Surrogate-model predictions

FeSn(202̄1)/Nb₃Si(100) interface; ML-predicted r²SCAN+rVV10; work of separation 2.87 J/m²
P42/mnm SnO2(100) on P2/c ZnWO4(010); ML-predicted r²SCAN+rVV10; work of separation 0.66 J/m²